C2/c Y2GeO5(10-1) on I4/mcm CuAl2(101), fit 2
functional: ML-r²SCAN+rVV10
remark: this method failed a lab check
ideal work of separation (W$_{sep}$): 1.4 J/m2

Ge/Hg$_{0.3125}$Zn$_{0.6875}$S$_{0.5625}$Se$_{0.4375}$ heterojunction, strained to GaAs (001)
functional: ML-HSE06 + spin-orbit coupling
remark: this method failed a lab check
conduction-band edge of Hg$_{0.3125}$Zn$_{0.6875}$S$_{0.5625}$Se$_{0.4375}$ above that of Ge: -0.4 eV

Ga2SnBi in Cmcm
functional: ML-r²SCAN
shear modulus: 13 GPa

Cs$_{7}$AsTe$_{2}$ in P2$_{1}$/m
functional: ML-r²SCAN+rVV10
effective mass of holes: 4 m_0